crystal, method, interfacial dipole energy [eV]
trigonal PtS2(0001) with a face-centered cubic Rh(110) overlayer, ML-r²SCAN+rVV10, -0.77
Fm-3m ScSb(100) on F-43m DyNiSb(110), ML-r²SCAN+rVV10, 0.67
P6/mmm LaGa2(0001) on P21/c LaTaO4(100), ML-r²SCAN+rVV10, 1.15
trigonal CaIr2P2(10-10) with an orthorhombic TaVO5(100) overlayer, ML-r²SCAN+rVV10, 1.93
ε-GaSe(0001) with an orthorhombic BiNbO4(110) overlayer, ML-r²SCAN+rVV10, 0.11
tetragonal SnO(001) with a bct In(001) overlayer, ML-r²SCAN+rVV10, 0.08
R-3m CdCl2(0001) on F-43m CdS(110), ML-r²SCAN+rVV10, -0.20
hexagonal WS2(0001) with a cubic Pd3Sn(111) overlayer, ML-r²SCAN+rVV10, 0.24
orthorhombic Ag2SeO4(001) with a cubic SrF2(111) overlayer, ML-r²SCAN+rVV10, -0.64
P-3m1 BaMg2P2(10-11) on Fm-3m Xe(110), ML-r²SCAN+rVV10, 0.44
Fm-3m NaBr(100) on Pnma Cd2GeAs4(001), ML-r²SCAN+rVV10, -0.50
4H SiC(11-20) with an orthorhombic PbCl2(001) overlayer, ML-r²SCAN+rVV10, -1.10
β-TeO3(01-12) with a tetragonal TaP(001) overlayer, ML-r²SCAN+rVV10, -2.84
P-4m2 HgCdTe2(001) [zincblende (100)] on Fm-3m SnTe(100), ML-r²SCAN+rVV10, 0.13
rhombohedral MnTiO3(01-12) with a cubic LaCd(100) overlayer, ML-r²SCAN+rVV10, -0.52
orthorhombic LaLuO3(001) with a monoclinic MgMoO4(010) overlayer, ML-r²SCAN+rVV10, 0.59
orthorhombic Ca2SiO4(010) with a tetragonal CuInSe2(110) overlayer, ML-r²SCAN+rVV10, 1.81
I4/m Ba2CaWO6(101) on P63mc ZnO(11-20), ML-r²SCAN+rVV10, -2.75
monoclinic Bi2Se3O10(110) with a cubic ZnTe(110) overlayer, ML-r²SCAN+rVV10, 0.33
"P2/c InTaO4(110) on P-43m Cu3NbSe4(110), fit 2", ML-r²SCAN+rVV10, 0.03
"cubic BaSnO3(100) with a trigonal BaZnO2(10-10) overlayer, lattice match 3", ML-r²SCAN+rVV10, -0.58
cubic SrF2(111) with a body-centered cubic K(110) overlayer, ML-r²SCAN+rVV10, 0.71
cubic CdTe(111)B with a palmierite-type Ba3V2O8(0001) overlayer, ML-r²SCAN+rVV10, -2.21
Fd-3m NdMg2(100) on P4mm BaTiO3(100), ML-r²SCAN+rVV10, -0.99